Rough figures, taken from calculations and perturbed at random

Compound, Space group, Case, Functional, Remark, Result
monoclinic ZrO2, P21/c, Ge on Zr's site next to Ta on Zr's site, approximate HSE06 hybrid DFT, -, "pairing energy (EF = Ev + Eg/2, positive = bound) 0.09 eV"
4H-SiC, -, P_Si–S_C pair, approximate HSE06 hybrid DFT, -, "pairing energy ((P_Si-S_C)[1+] from P_Si[1+] + S_C[0], positive = bound) 1.08 eV"
hexagonal La2O3, P-3m1, Sr on La's site next to Y on La's site, approximate HSE06 hybrid DFT, the host may rearrange around Sr_La–Y_La(+1), "pairing energy ((Sr_La-Y_La)[1+] from Sr_La[0] + Y_La[1+], positive = bound) 0.45 eV"
alpha-quartz SiO2, P3221, Hf_Si–S_O pair, approximate HSE06 hybrid DFT, Hf_Si–S_O(+3) may not be converged; S_O(+2) may not be converged; the host may rearrange around S_O(+2), "pairing energy ((Hf_Si-S_O)[3+] from Hf_Si[0] + S_O[2+] + h⁺, positive = bound) 2.22 eV"
ZrSiO4, I41/amd, P on Si's site next to a vacancy of Zr, approximate HSE06 hybrid DFT, the host may rearrange around P_Si–v_Zr(+2); a lower state of P_Si–v_Zr(+2) may be missing; P_Si–v_Zr can rearrange into a lower defect; the host may rearrange around v_Zr(+1); a lower state of v_Zr(+1) may be missing, "pairing energy ((P_Si-V_Zr)[2+] from P_Si[1+] + V_Zr[1+], positive = bound) 0.61 eV"
zinc-blende InP, F-43m, Sn on In's site next to a vacancy of P, approximate HSE06 hybrid DFT, -, "pairing energy (neutral pair from neutral constituents, positive = bound) 0.37 eV"
beta-Ga2O3, C2/m, In_Ga–Zn_Ga pair, approximate HSE06 hybrid DFT, -, "pairing energy ((In_Ga-Zn_Ga)[0] from In_Ga[0] + Zn_Ga[0], positive = bound) -0.05 eV"
zinc-blende GaSb, F-43m, Be_Ga–Zn_Ga pair, approximate HSE06 hybrid DFT, -, "pairing energy ((Be_Ga-Zn_Ga)[2-] from Be_Ga[1-] + Zn_Ga[1-], positive = bound) -0.27 eV"
m-HfO2, -, La_Hf–V_O pair, approximate HSE06 hybrid DFT, -, "pairing energy ((La_Hf-V_O)[2-] from La_Hf[1-] + V_O[1-], positive = bound) 0.22 eV"
alpha-quartz GeO2, P3121, P_Ge–Si_Ge pair, approximate HSE06 hybrid DFT, -, "pairing energy (neutral pair from neutral constituents, positive = bound) 0.17 eV"
cubic Y2O3, Ia-3, Ca_Y–Si_Y pair, approximate HSE06 hybrid DFT, -, "pairing energy ((Ca_Y-Si_Y)[2-] from Ca_Y[1-] + Si_Y[1-], positive = bound) -0.07 eV"
sinoite (Si2N2O), -, B_Si–F_O pair, approximate HSE06 hybrid DFT, -, "pairing energy ((B_Si-F_O)[0] from B_Si[1-] + F_O[1+], positive = bound) 2.84 eV"
α-Al2O3, R-3c, C on Al's site next to a vacancy of Al, approximate HSE06 hybrid DFT, v_Al can rearrange into a lower defect, "pairing energy (neutral pair from neutral constituents, positive = bound) 5.32 eV"
MgO, Fm-3m, Al on Mg's site next to a vacancy of Mg, approximate HSE06 hybrid DFT, -, "pairing energy ((Al_Mg-V_Mg)[0] from Al_Mg[1+] + V_Mg[1-], positive = bound) 0.77 eV"
zinc-blende ZnSe, F-43m, Li on Zn's site next to interstitial H, approximate HSE06 hybrid DFT, -, "pairing energy (p-type limit, EF = Ev, positive = bound) 0.83 eV"
ZrHfO4, Pc, "V_Hf–V_O pair, an ordered alloy", approximate HSE06 hybrid DFT, v_Hf–v_O(-6) may not be converged; v_Hf can rearrange into a lower defect, "pairing energy ((V_Hf-V_O)[6-] from V_Hf[4-] + V_O[2-], positive = bound) 0.07 eV"
zinc-blende AlAs, F-43m, Te on As's site next to interstitial H, approximate HSE06 hybrid DFT, -, "pairing energy (neutral pair from neutral constituents, positive = bound) 2.33 eV"
wurtzite GaN, -, B_Ga–O_N pair, approximate HSE06 hybrid DFT, -, "pairing energy (EF = Ev + Eg/2, positive = bound) 0.23 eV"
hafnon (HfSiO4), -, P_Si–H_i pair, approximate HSE06 hybrid DFT, -, "pairing energy (neutral pair from neutral constituents, positive = bound) 4.53 eV"
h-BN, P63/mmc, C on B's site next to O on N's site, approximate HSE06 hybrid DFT, -, "pairing energy ((C_B-O_N)[2+] from C_B[1+] + O_N[1+], positive = bound) -2.86 eV"
2H-MoS2, P63/mmc, Ti_Mo–V_Mo pair, approximate HSE06 hybrid DFT, Ti_Mo–v_Mo(-3) may not be converged, "pairing energy ((Ti_Mo-V_Mo)[3-] from Ti_Mo[2-] + V_Mo[1-], positive = bound) -0.32 eV"
wurtzite ZnO, -, In_Zn–H_i pair, approximate HSE06 hybrid DFT, -, "pairing energy ((In_Zn-H_i)[0] from In_Zn[1+] + H_i[1+] + 2 e⁻, positive = bound) -0.28 eV"
C-type Sc2O3, -, V_O–V_O pair, approximate HSE06 hybrid DFT, -, "pairing energy ((V_O-V_O)[0] from V_O[0] + V_O[0], positive = bound) 0.01 eV"
2H-AlN, -, O_N–O_N pair, approximate HSE06 hybrid DFT, -, "pairing energy ((O_N-O_N)[2-] from O_N[1-] + O_N[1-], positive = bound) 0.26 eV"
rutile SnO2, -, Al_Sn–Nb_Sn pair, approximate HSE06 hybrid DFT, -, "pairing energy (EF = Ev + Eg/2, positive = bound) 0.51 eV"
beta-Si3N4, P63/m, B on Si's site next to C on Si's site, approximate HSE06 hybrid DFT, -, "pairing energy (p-type limit, EF = Ev, positive = bound) 0.84 eV"
zinc-blende ZnS, F-43m, Al_Zn–V_S pair, approximate HSE06 hybrid DFT, -, "pairing energy (n-type limit, EF = Ec, positive = bound) 0.64 eV"
rutile (TiO2), -, F_O–V_O pair, approximate HSE06 hybrid DFT, sensitive to the host's soft mode; F_O–v_O(+3) may not be converged, "pairing energy (EF = Ev + Eg/2, positive = bound) -0.03 eV"